Estimated by a model fitted to DFT

{"compound": "4H-SiC", "system": "first-neighbour pair formed by As occupying one C site and H at an interstitial site", "method": "ML-estimated HSE06", "binding energy for all-neutral constituents [eV]": 2.71}
{"compound": "wurtzite GaN", "system": "nearest-neighbor pair of a cobalt atom at an interstitial site and boron substituting for gallium", "method": "ML-estimated HSE06", "remark": "shallow levels aren't counted", "transition level for +3/+2 relative to the VBM [eV]": 0.55}